# Surrogate-model predictions for materials that may not exist

When As7IrRuSi3(20-1) surface (space group P2_1, #4) is calculated with ML-RPBE, the N adsorption energy (RPBE) is 0.7 eV.

We ran ML-HSE06 on F4MgPb (space group I4_1/a, #88) and found that its estimated VBM–CBM gap is 6.3 eV.

When C6H12CaN4O9Co2 (space group P-1, #2) is calculated with ML-r2SCAN+rVV10, the m_h is 23 m_e.

When Ir2MgRhRu2 (space group P4mm, #99) is calculated with ML-r2SCAN, the estimated VBM–CBM gap is 0.0 eV.

We ran ML-r2SCAN+rVV10 on a neutral Te-site vacancy (V_Te) in Bi2Sr5Te2 (space group P4/mmm, #123) (Te-rich) and found that its ΔE_f is 4.3 eV.

We ran ML-r2SCAN+rVV10 on the (111) surface of Gd3GaO (space group Pm-3m) and found that its surface energy σ is 1.3 J/m2.

When O4ScTi2 (space group Cmmm, #65) is calculated with ML-r2SCAN, the shear modulus μ is 93 GPa.

We ran ML-HSE06 with spin–orbit coupling on the Zn0.5Mg0.5S0.625Se0.375/In0.0625Al0.9375As interface on a (001) GaAs0.875P0.125 substrate (remark: this method failed a lab check) and found that its valence band offset of Zn0.5Mg0.5S0.625Se0.375 with respect to In0.0625Al0.9375As is -1.4 eV.

When B16Dy4Fe3Mg (space group Pmm2, #25) is calculated with ML-r2SCAN, the bulk modulus B is 191 GPa.

We ran ML-r2SCAN+rVV10 with HSE06 band edges on a rhombohedral NaInSe2(10-14)/cubic SrTiO3(100) junction and found that its valence band offset of NaInSe2 with respect to SrTiO3 is 1.6 eV.

We ran ML-r2SCAN+U, with HSE06's ε∞ on MgNiO12P4 (space group C2/c, #15) and found that its static k value is 5.3.

When amorphous As17Si15Se58Te10 is calculated with ML-r2SCAN+rVV10 (remark: a learned potential made the glass), the material density is 4.0 g cm⁻³.